A fitted model's guesses for real and hypothetical materials:

[ML-r2SCAN+rVV10] Zn₂MnWS₆ in P3: ΔEf = -0.75 eV atom⁻¹
[ML-r2SCAN with HSE06 band edges] Mg2Ge in Fm-3m, Li on Mg's site (remark: further charges may be stable): ε(0/-) − Ev = 0.02 eV
[an ML model of the study of a defect (r2SCAN, against HSE06's band edges)] Cd₂SnSiP₄ in I-4, Nb_Cd (remark: further charges may be stable): energy of formation of the defect with the Fermi energy at the gap centre, in the growth limit that favours it = 2.31 eV
[ML-r2SCAN+rVV10] scheelite-type LiYF₄ (112) covered by Pt₃Sn (111) (remark: this method failed a lab check): separation work = 0.46 J/m2